Estimated by a model fitted to DFT

ML-r2SCAN+rVV10 predicts that a film of cubic LuRh<sub>2</sub>(110) on cubic Nb<sub>3</sub>Sn(110) has a work of separation W<sub>sep</sub> of 5.87 J/m2.
ML-r2SCAN+rVV10 gives a film of Td-WTe<sub>2</sub>(001) on γ′-Cu<sub>3</sub>Al(001) a work of separation W<sub>sep</sub> of 0.76 J/m2.
ML-r2SCAN+rVV10 gives I4/mmm ZrAl3(001) on Pm-3m YAg(100) a work of separation W<sub>sep</sub> of 2.7 J/m2.
ML-r2SCAN+rVV10 gives a film of rhombohedral Al<sub>2</sub>O<sub>3</sub>(01-12) on orthorhombic BaCl<sub>2</sub>(001) a work of separation W<sub>sep</sub> of 0.67 J/m2.
ML-r2SCAN+rVV10 predicts that a film of orthorhombic TcP<sub>3</sub>(100) on monoclinic Sr<sub>2</sub>B<sub>2</sub>O<sub>5</sub>(100) has a work of separation W<sub>sep</sub> of 0.57 J/m2.
ML-r2SCAN+rVV10 predicts that Rh(001) deposited on BeAl<sub>2</sub>O<sub>4</sub>(101) (remark: this method failed a lab check: a work of adhesion's change between two substrates) has a work of separation W<sub>sep</sub> of 1.91 J/m2.
ML-r2SCAN+rVV10 predicts that a film of orthorhombic SrSn(010) on tetragonal CoGa<sub>3</sub>(111) has a work of separation W<sub>sep</sub> of 1.17 J/m2.
ML-r2SCAN+rVV10 gives a film of tetragonal Ta<sub>3</sub>B<sub>2</sub>(110) on bcc W(110) a work of separation W<sub>sep</sub> of 7.18 J/m2.
ML-r2SCAN+rVV10 predicts that Fm-3m Pt(111) on P213 RuSi(110) (remark: this method failed a lab check: work of separation) has a work of separation W<sub>sep</sub> of 4.12 J/m2.
ML-r2SCAN+rVV10 gives Fd-3m YRh2(111) on R-3m Ge4As2Te7(0001) (remark: this method failed a lab check: work of separation) a work of separation W<sub>sep</sub> of 2.06 J/m2.
ML-r2SCAN+rVV10 predicts that a film of tetragonal BaMoO<sub>4</sub>(001) on orthorhombic CoAsS(100) has a work of separation W<sub>sep</sub> of 0.94 J/m2.
ML-r2SCAN+rVV10 gives a film of D03 LaMg<sub>3</sub>(110) on rhombohedral Sr<sub>3</sub>P<sub>2</sub>O<sub>8</sub>(01-12) (remark: this method failed a lab check: work of separation) a work of separation W<sub>sep</sub> of 1.1 J/m2.
ML-r2SCAN+rVV10 gives a film of orthorhombic Pd<sub>2</sub>B(110) on tetragonal MgH<sub>2</sub>(100) (remark: this method failed a lab check: work of separation) a work of separation W<sub>sep</sub> of 1.41 J/m2.
ML-r2SCAN+rVV10 predicts that a film of α-ThSiO<sub>4</sub>(110) on hexagonal GaN(10-10) has a work of separation W<sub>sep</sub> of 1.14 J/m2.
ML-r2SCAN+rVV10 gives a film of cubic Ta<sub>3</sub>Al<sub>2</sub>C(100) on rhombohedral Al<sub>2</sub>O<sub>3</sub>(01-12) (remark: this method failed a lab check: work of separation) a work of separation W<sub>sep</sub> of 1.93 J/m2.
ML-r2SCAN+rVV10 predicts that a film of tetragonal NbP(103) on hexagonal Nb<sub>2</sub>AlC(10-10) has a work of separation W<sub>sep</sub> of 2.24 J/m2.